Calculated results with some random noise added

Crystal & Space group & System & Method & Remark & Result \\
\hline
elemental silicon (Si) & - & substitutional In adjacent to substitutional Sb & approximate HSE06 & - & pair binding energy for Fermi energy at mid-gap (energy cost of separating the pair) 0.53 eV \\
monoclinic HfO2 & P21/c & F on O's site next to In on Hf's site & approximate HSE06 & - & pair binding energy for F(O) (q = +1) + In(Hf) (q = -1) ⇌ (F(O)–In(Hf)) (q = 0) (energy cost of separating the pair) 0.57 eV \\
sapphire (aluminum(III) oxide) & - & Ga substituting for Al adjacent to the Al vacancy & approximate HSE06 & Ga_Al–v_Al can rearrange into a lower defect & (2-/3-) level relative to the valence band maximum 1.85 eV \\
aluminium nitride (AlN) & - & O substituting for N adjacent to the Al vacancy & approximate HSE06 & v_Al can rearrange into a lower defect & pair binding energy for O(N) (q = +1) + V(Al) (q = 0) ⇌ (O(N)–V(Al)) (q = +1) (energy cost of separating the pair) 0.65 eV \\